Estimates, from a fitted model

# ML-estimated bulk modulus [gigapascals]; ML-estimated volume per atom [Å³ per atom]; ML-estimated Debye temperature Θ_D [K]; ML-estimated formation enthalpy [eV/atom]; ML-estimated hardness [gigapascals]
P6_3/mmc Mn2.49Sn1.51: 56 17.51 290 -0.11 3.4
Ni9P6Sb2Y2: 150 14.24 380 -0.75 7.1
Br6Na3Nd: 17 31.0 160 -1.99 0.56
AlCrPSb: 77 19.52 330 -0.38 4.8
ZnSc2O4: 170 11.83 600 -3.33 10
P6_3/mmc CCr2Mg: 140 11.63 590 -0.10 7.7
I4/mmm Sr2MnTe0.05O1.95Cu1.5S2: 76 16.35 290 -1.91 3.7
P-3c1 Nb2O9Pt4: 190 11.94 340 -1.47 9
Be2O4S: 49 11.21 560 -2.29 6.5
Cs3Ho2Mg2Br13: 15 35.1 140 -2.08 0.77
CaF7LiNi2: 77 11.51 460 -2.93 3.0
Zn3Bi2: 46 25.7 160 -0.02 1.0
Mn3Te4S6: 36 23.2 230 -0.44 1.9
Tm0.37Ho0.63AgO2: 120 15.85 270 -2.51 4.7
Cmcm TaNiH: 230 9.94 390 -0.27 8
NdHf: 54 28.3 180 -0.06 1.1
Co0.12Ru0.88: 300 13.35 520 0.03 3.9
FePdSSb2Se4: 34 23.1 190 -0.34 1.5
GaTe0.3Ba0.7: 39 30.5 220 -0.84 2.4
DyO3Ta: 190 12.48 400 -3.31 13
Mn6NaNbO3: 110 12.53 400 -1.16 6.9
Bi2Ga4Se9: 31 26.1 200 -0.58 1.9
CGaTaV: 210 13.01 450 -0.51 5.8
CrSeBr: 19 23.5 210 -0.86 2.1
GeRe3: 300 14.46 290 0.06 10
potassium calcium fluoride (KCaF3) (Cmcm): 49 16.67 410 -3.74 0.9
Y2CdGa2Se7: 48 25.6 220 -1.32 3.3
Na6Li3Hg6As5O20: 55 14.06 260 -1.47 2.2
cesium zinc trifluoride (CsZnF3): 43 17.15 270 -2.86 1.9
Fe1.5Ni1.5P: 180 11.29 410 -0.42 5.8
P4_132 NPt2Zr3: 220 16.21 280 -1.34 10
C3Sr2: 59 19.22 300 -0.17 3.7